# Surrogate-model predictions for known or invented materials

We ran ML-r²SCAN on Li<sub>8</sub>As<sub>2</sub>Te in No. 109 and found that its electron Frohlich coupling is 1.16.
When VCl4O10 in P1 is calculated with ML-r²SCAN, the electron Frohlich coupling is 5.9.
When Sr<sub>4</sub>O(PO<sub>4</sub>)<sub>2</sub> in No. 4 is calculated with ML-r²SCAN, the electron Frohlich coupling is 3.38.
We ran ML-r²SCAN on the yttrium tantalum bismuth oxide Y<sub>3</sub>Ta<sub>2</sub>Bi<sub>3</sub>O<sub>14</sub> in No. 4 and found that its electron Frohlich coupling is 3.06.
We ran ML-r²SCAN on Rb<sub>4</sub>CdV<sub>5</sub>O<sub>15</sub>Cl in No. 75 and found that its electron Frohlich coupling is 12.2.
We ran ML-r²SCAN on H<sub>2</sub>MnBO<sub>4</sub> in No. 82 and found that its electron Frohlich coupling is 3.41.
When ScAl<sub>3</sub>In<sub>4</sub>Si<sub>8</sub>S<sub>24</sub> in No. 8 is calculated with ML-r²SCAN, the electron Frohlich coupling is 4.1.
We ran ML-r2SCAN+rVV10 and r2SCAN on K3NpPu2Se6 in C2/m and found that its electron Frohlich coupling is 4.8.
We ran ML-r2SCAN+rVV10 and r2SCAN on K<sub>3</sub>BaMg<sub>3</sub>Ag<sub>3</sub>Se<sub>11</sub> in No. 2 and found that its electron Frohlich coupling is 1.84.
We ran ML-r²SCAN on V2O3(SeO4)2 in C2/c and found that its electron Frohlich coupling is 4.6.
We ran ML-r2SCAN+rVV10 and r2SCAN on NpSe2Cl2 in C2 and found that its electron Frohlich coupling is 3.46.
When CaYO(BO3) in Pnma is calculated with ML-r²SCAN, the electron Frohlich coupling is 2.46.
We ran ML-r²SCAN on chalcopyrite BeSnN<sub>2</sub> and found that its electron Frohlich coupling is 0.48.
When Sr<sub>3</sub>SeS<sub>2</sub> in No. 164 is calculated with ML-r²SCAN, the electron Frohlich coupling is 1.83.
We ran ML-r²SCAN on LaNiPoO<sub>6</sub> in No. 5 and found that its electron Frohlich coupling is 3.53.
We ran ML-r²SCAN on La<sub>2</sub>Si<sub>2</sub>O<sub>7</sub> in No. 62 and found that its electron Frohlich coupling is 6.4.
We ran ML-r²SCAN on the magnesium cadmium antimonide Mg<sub>2</sub>CdSb<sub>2</sub> in No. 73 and found that its electron Frohlich coupling is 0.43.
When ordered Al<sub>2</sub>CSe<sub>0.5</sub>S<sub>0.5</sub> in No. 82 is calculated with ML-r²SCAN, the electron Frohlich coupling is 0.50.
When the zinc tantalum oxide Zn<sub>4</sub>Ta<sub>6</sub>O<sub>19</sub> in No. 197 is calculated with ML-r²SCAN, the electron Frohlich coupling is 2.23.
When Y<sub>3</sub>CuSiSe<sub>7</sub> in No. 173 is calculated with ML-r²SCAN, the electron Frohlich coupling is 1.24.
When the strontium zinc sulfide SrZnS<sub>2</sub> in No. 7 is calculated with ML-r²SCAN, the electron Frohlich coupling is 1.56.
We ran ML-r²SCAN on the yttrium titanium tantalum oxide YTiTaO<sub>6</sub> in No. 5 and found that its electron Frohlich coupling is 6.1.
When Zn4SeO3 in R3m is calculated with ML-r²SCAN, the electron Frohlich coupling is 0.56.
We ran ML-r²SCAN on Ga5P3Se3 in Pmm2 and found that its electron Frohlich coupling is 0.329.